P-3m1 SrMg2Sb2(10-11) on Pmc21 ScAlN2(100) [wurtzite (11-20)], fit 3 / ML-r2SCAN+rVV10 with HSE06 band edges / valence band lineup (SrMg2Sb2 measured from ScAlN2): 1.5 eV
Fm-3m CeO2 (111) on R-3c AlF3 (0001), lattice match 2 / ML-r2SCAN+rVV10 with HSE06 band edges / valence band lineup (CeO2 measured from AlF3): 4.1 eV
I4_1/amd YPO4 (100) on F-43m AlP (110) / ML-r2SCAN+rVV10 with HSE06 band edges / valence band lineup (YPO4 measured from AlP): -3.5 eV
Fm-3m NaI(110) on R3c BiAlO3(11-20) / ML-r2SCAN+rVV10 with HSE06 band edges / valence band lineup (NaI measured from BiAlO3): 1.0 eV
R-3m KNdTe2(10-14) on R3c LiNbO3(11-20) / ML-r2SCAN+rVV10 with HSE06 band edges (remark: 4f levels left out) / valence band lineup (KNdTe2 measured from LiNbO3): 3.7 eV
R-3m Bi2Te2Se(0001) on P63/mmc Li3As(0001) / ML-r2SCAN+rVV10 with HSE06 band edges / valence band lineup (Bi2Te2Se measured from Li3As): -0.9 eV
R-3m TlBiTe2 (10-14) on P-1 Mg2V2O7 (001) / ML-r2SCAN+rVV10 with HSE06 band edges / valence band lineup (TlBiTe2 measured from Mg2V2O7): 3.6 eV
P-3m1 Ge2Sb2Te5 (0001) on R-3m Ge4As2Te7 (0001) / ML-r2SCAN+rVV10 with HSE06 band edges / valence band lineup (Ge2Sb2Te5 measured from Ge4As2Te7): -0.2 eV
P-3m1 CaI2 (0001) on F-43m InP (110) / ML-r2SCAN+rVV10 with HSE06 band edges / valence band lineup (CaI2 measured from InP): -1.6 eV
P2_1/c ZrO2 (111) on P2/c InTaO4 (010) / ML-r2SCAN+rVV10 with HSE06 band edges / valence band lineup (ZrO2 measured from InTaO4): 0.4 eV
Fm-3m Ar (111) on Fd-3m CoAl2O4 (100) / ML-r2SCAN+rVV10 with HSE06 band edges / valence band lineup (Ar measured from CoAl2O4): -3.8 eV
F-43m ScPtSb (110) on P-43m Cu3TaSe4 (100) / ML-r2SCAN+rVV10 with HSE06 band edges / valence band lineup (ScPtSb measured from Cu3TaSe4): 1.7 eV